# Output of a DFT surrogate for known or invented materials (not calculations)

formula; symmetry; case; functional; remark; result
TiSi(001) (Pnma)/Ga2AsP(112) (P-4m2) [zincblende (110)] interface; -; -; ML-r²SCAN+rVV10 with HSE06 band edges; this method failed a lab check; n-type Schottky barrier 1.01 eV
rhombohedral InMo(BO3)2; R-3, rhombohedral; (10-10) slab; ML-DFT (r2SCAN); -; ionization potential 5.80 eV
Ti4CN2; Cmcm; -; ML-DFT-PBEsol; -; shear modulus G 150 GPa
monoclinic K3NaTi2O6; C2/m, monoclinic; -; ML-DFT (r2SCAN); -; CBM effective mass 4.2 mₑ